Neural-network predictions for known or invented materials (not simulated directly):

[ML-DFT-r2SCAN] Sr2Ti3O8 (R-3m), at 300 K: isotopically pure lattice thermal conductivity = 2.94 W/(m K)
[ML-DFT-r2SCAN] amorphous Co83P13C4 (remark: a learned potential made the glass): formation energy = 0.02 eV/atom
[ML-DFT-r2SCAN] Ca2Co3As4Ir4Pt4 (Cm): plasma frequency = 2.22 eV
[ML-r2SCAN with hybrid band edges] a-Nb0.6Si0.4O1.22Ba0.52/4H-SiC insulator-semiconductor interface (remark: a learned potential made the glass; this method failed a lab check): electron barrier = 0.52 eV
[ML-DFT-r2SCAN] orthorhombic CdMnS2 (Pna21) (remark: without LO-TO splitting): highest zone-center phonon = 315 cm-1
[ML-DFT-HSE06] orthorhombic CsKTiO3 (Cmcm): electronic permittivity = 3.09
[ML-DFT-HSE06] post-perovskite CaPtO3: electronic permittivity = 5.66
[ML-DFT-r2SCAN] AgInW2O8 (C2/c), (10-1) surface: surface energy = 0.65 J/m2